Approximate values from a learned model for materials that may not exist (not calculations)

## Li3Sc2TiSe6 [C2/m]
ML-r2SCAN shifted to the HSE06 gap results
static refractive index n(0): 2.63

## Be1 Br2 F6 Na1 Th1 [No. 2]
ML-r2SCAN+rVV10 shifted to the HSE06 gap results
static refractive index n(0): 1.67

## Cs1 Li1 O2 Rb2 [No. 58]
ML-r2SCAN+rVV10 shifted to the HSE06 gap results
static refractive index n(0): 1.80

## La4 O9 Y2 [No. 12]
ML-r2SCAN shifted to the HSE06 gap results
static refractive index n(0): 1.95

## Sr3SbAs [P21/c]
ML-r2SCAN+rVV10 shifted to the HSE06 gap results
static refractive index n(0): 2.91

## NaSc(CO3)2 [P-43n]
ML-r2SCAN shifted to the HSE06 gap+SOC results
static refractive index n(0): 1.66

## Ca1 Mn1 O4 Si1 [No. 63]
ML-r2SCAN+U shifted to the HSE06 gap results
static refractive index n(0): 1.74

## CaMnF4 [I41/a]
ML-r2SCAN+U shifted to the HSE06 gap results
static refractive index n(0): 1.490

## Ba1 O3 Pd1 [No. 12]
ML-r2SCAN shifted to the HSE06 gap results
static refractive index n(0): 2.29

## RaH27C31O15 [No. 2]
ML-r2SCAN+rVV10 shifted to the HSE06 gap results
static refractive index n(0): 1.78

## Hf2 O6 S1 [No. 38]
ML-r2SCAN+U shifted to the HSE06 gap results
static refractive index n(0): 1.94

## Cs2 In1 K1 P2 [No. 72]
ML-r2SCAN+rVV10 shifted to the HSE06 gap results
static refractive index n(0): 2.53